## Mg1 Ni1 O5 Tm2 [#62]
ML-r2SCAN+U results
energy separation to the next valence band of the same spin: 0.004 eV

## F6 Ni2 Zn1 [#58]
ML-r2SCAN+U results
energy separation to the next valence band of the same spin: 0.001 eV

## Ba1 Ge1 O5 Ru1 [#11]
ML-r2SCAN results
energy separation to the next valence band of the same spin: 0.012 eV

## CrSnAsO6 [P-31c]
ML-r2SCAN+U results
energy separation to the next valence band of the same spin: 0.003 eV

## Ca1 Ge1 Se8 V2 [#12]
ML-r2SCAN results
energy separation to the next valence band of the same spin: 0.107 eV

## B4 H4 Mn3 O10 P2 [#4]
ML-r2SCAN+U+rVV10 results
energy separation to the next valence band of the same spin: 0.005 eV

## Cl6 Hg1 Na2 Pu1 [#146]
ML-r2SCAN+rVV10 results
energy separation to the next valence band of the same spin: 0.367 eV

## Cr2 Ge1 Se4 [#12]
ML-r2SCAN results
energy separation to the next valence band of the same spin: 0.335 eV

## Ca2 Lu1 Mo1 O6 [#12]
ML-r2SCAN+U results
energy separation to the next valence band of the same spin: 1.728 eV

## Ce1 Li2 Na2 S4 [#216]
ML-r2SCAN results
energy separation to the next valence band of the same spin: 0.018 eV

## Ag1 Cl8 Cs1 Fe2 [#63]
ML-r2SCAN+U+rVV10 results
energy separation to the next valence band of the same spin: 0.003 eV

## Cu2 Mg3 O12 [#148]
ML-r2SCAN results
energy separation to the next valence band of the same spin: 0.014 eV

## Li2MnF6 (lithium hexafluoromanganate(IV)) [#164]
ML-r2SCAN+U results
energy separation to the next valence band of the same spin: 0.023 eV

## Cr1 F6 Ga1 In1 [#149]
ML-r2SCAN+U results
energy separation to the next valence band of the same spin: 0.584 eV

## Ca3 F16 Ge3 Ni2 [#84]
ML-r2SCAN+U results
energy separation to the next valence band of the same spin: 0.008 eV

## Na1 O8 Ru1 S2 [#12]
ML-r2SCAN results
energy separation to the next valence band of the same spin: 0.244 eV